Crystal  Symmetry  System  Method  Remark  Result
HgSi$_2$In$_4$Te$_8$  P$\bar{4}$2m  -  ML-DFT (r2SCAN)  -  bulk elastic modulus 20.1 GPa
CaTiGe2O6  P63/mmc  (20-21) surface, from the bulk band edges  ML-hybrid DFT (HSE06)  -  VBM depth below vacuum 6.52 eV
Ca$_2$ZnSb$_2$  Cmc2$_1$  -  ML-r²SCAN+rVV10  -  predicted band gap E$_g$ 0.47 eV
ScPdGa  P6$_3$/mmc  -  ML-DFT (r2SCAN)  -  plasma energy 5.30 eV
La$_2$MnSnSe$_5$  Cmc2$_1$  substitutional Ir on the Sn site  ML-r²SCAN+rVV10 with HSE06 band edges  further charges may be stable  (0/−1) defect level above the top of the valence band 0.60 eV
Rb$_2$Sr$_2$O$_3$  Pnma  (100)-oriented surface  ML-DFT (r2SCAN)  -  VBM depth below vacuum 2.01 eV
NbGa$_2$AsO$_8$  P2$_1$  -  ML-r²SCAN, quasi-harmonic to first order  -  mean linear thermal expansion coefficient at 300 K from r2SCAN 5.4 ppm/°C
SrB$_4$  Pnma  (210)-oriented surface  an ML model of the study of adsorption in HSE06+D4 (starting from r²SCAN's structures)  -  HSE06-D4 E$_{ad}$ of F -2.64 eV